Compound & Symmetry & Case & Theory & Energy of formation [eV] \\
\hline
rhombohedral ZrHgSe$_{2}$ & R-3m & v$_\text{Zr}^{×}$ center, at the Zr-rich extreme & ML-r2SCAN+rVV10 & 4.44 \\